Estimated by a model fitted to DFT

* wurtzite AlN, substitutional B on the Al site next to a single Mn atom replacing Al: surrogate HSE06 binding energy associated with B_Al(0) + Mn_Al(+1) → B_Al–Mn_Al(+1) 0.33 eV
* Si2N2O in Cmc21, complex of a F atom occupying an O site and an O_N substitution: ML-HSE06 binding energy, neutral complex from neutral partners 3.13 eV
* bixbyite In2O3, substitutional B on the In sublattice next to Cl in place of one O atom: ML-estimated HSE06 binding energy for B_In(+1) + Cl_O(+1) → B_In–Cl_O(+2) 0.44 eV
* rutile SnO2, nearest-neighbour pair of one Sr atom in place of a host Sn atom and Zn occupying one Sn site: surrogate HSE06 binding energy (positive if they attract) (between neutral defects) 1.68 eV